Estimates for ideal, clean interfaces

| formula | functional | remark | work of separation [J/m²] |
|---|---|---|---|
| film of hexagonal NbN (10-10) on LaSe (100) | ML-estimated r2SCAN+rVV10 | - | 2.1 |
| film of MoC (10-10) on NbIr (101) | ML-estimated r2SCAN+rVV10 | - | 5.19 |
| F-43m NiMnSb(110) on Pnnm Pd2B(101) | ML-estimated r2SCAN+rVV10 | - | 2.48 |
| film of YPt3 (110) on K2Te (110) | ML-estimated r2SCAN+rVV10 | this method failed a lab check: work of separation | 1.5 |
| film of ZnCN2 (110) on CaMoO4 (112) | ML-estimated r2SCAN+rVV10 | - | 0.57 |
| interface between Ru (0001) and Ti-terminated Ti3SiC2 (0001) | ML-estimated r2SCAN+rVV10 | this method has passed no lab check, and failed one on pairs that react | 5.56 |
| interface between Cu (001) and Mo-terminated Mo3Si (110) | ML-estimated r2SCAN+rVV10 | this method has passed no lab check, and failed one on pairs that react | 3.93 |
| film of SrRuO3 (010) on Hf3AlN (001) | ML-estimated r2SCAN+rVV10 | - | 4.91 |
| Fd-3m LaRh2(100) on Fm-3m RbF(100) | ML-estimated r2SCAN+rVV10 | this method failed a lab check: work of separation | 0.64 |
| film of MgPd (111) on Sb2S3 (100) | ML-estimated r2SCAN+rVV10 | this method failed a lab check: work of separation | 1.55 |
| film of Lu2O3 (100) on Si2CN4 (100) | ML-estimated r2SCAN+rVV10 | - | 1.82 |
| film of FeAs2 (010) on cubic ZnS (111)A | ML-estimated r2SCAN+rVV10 | - | 0.8 |